According to ML-DFT (r2SCAN), Ti3Cr4Ga2Rh6 [Pmc21] has a unscreened plasma energy of free electrons of 1.81 eV.

At the ML-DFT (r2SCAN) level, Cr3MnGa2 [P4mm] shows a resistivity times mean free path along worst axis of 70 ×10⁻¹⁶ Ω m².

At the ML-DFT (r2SCAN) level, Ni$_{4}$CuS$_{8}$ [F$\bar{4}$3m, No. 216] shows a hydrostatic bulk modulus of 81 GPa.

According to ML-DFT (r2SCAN), Li$_{6}$Na$_{2}$Rb$_{4}$Cs$_{3}$P$_{5}$ [Pmm2, No. 25] has a bulk over shear modulus of 1.74.